Estimates, from a fitted model

# ML-estimated bandgap [eV]; ML-estimated melting point [kelvins]; ML-estimated highest zone-centre phonon frequency [cm⁻¹]; ML-estimated Debye temperature [K]; ML-estimated atomic volume [Å³]
KTlBr3 2.3 593 169 110 35.6
GaP0.9934N0.0066 2.2 1652 397 440 20.2
Bi1.96Sb0.04Te3 0.17 861 136 160 33.7
AgGaS4Zn2 2.8 1466 364 300 20.5
Ba2NdPSe6 2.0 1367 405 200 28.8
CaZr0.999Bi0.001O3 5.6 2689 754 600 12.85
K2Ga12Te19 1.4 1013 254 170 32.1
CuTa2O6 2.6 2016 901 430 11.36
GaAs0.97Sb0.03 1.3 1400 270 340 22.8
Rb0.7K1.3Ba3Ta4O14 3.7 1817 865 370 14.99
KLi2TaO4 5.1 1299 862 350 13.09
Rb3In3PtS7 2.2 1101 358 180 27.4
VNaP2S6 1.6 974 628 230 21.7
Pb0.08Xe0.92 6.4 229 134 70 55.2
Zr0.32Ti0.68S3 1.2 1327 558 320 19.05
Sb2Se2.7O0.3 1.1 803 362 180 26.2
In1.9Cu0.1O3 3.1 1926 663 420 12.73
CaAg2GeSe4 1.4 1084 291 170 24.6
Cu2.05Cd0.98Sn0.99Se3.75S0.25 1.0 1024 285 220 24.1
In2Nd8S15 2.1 1703 340 290 22.9
GeB 1.3 1251 772 580 13.17
SrAg2SiSe4 [I222] 1.6 1177 399 180 24.7
SrBe2Sb2 0.75 1512 468 300 23.3
Ag3Zn2TmO6 1.9 1396 633 290 13.54
Y6W8O33 4.2 1461 968 300 15.51
Li6GaBi3O9 3.3 1119 742 330 12.45
Cu7GeTe5I 0.9 1096 237 200 23.3
RbTmSe0.08S1.92 3.8 1845 278 270 26.6
Nd4AlSbS9 2.2 1510 435 280 23.0
Ca1.4208Cu0.4992O0.78N0.3 1.8 1578 560 440 17.09
Sn0.23Ge0.77Se 1.0 805 216 210 24.1
K4Si3B6O17 7.4 1236 1360 590 11.61